Surrogate-model predictions

| Crystal | Theory | Remark | Work of separation [J/m²] |
|---|---|---|---|
| P63/mmc WB2(0001) on F-43m ZnSe(111)B | ML-estimated r2SCAN+rVV10 | this method failed a lab check: work of separation | 2.9 |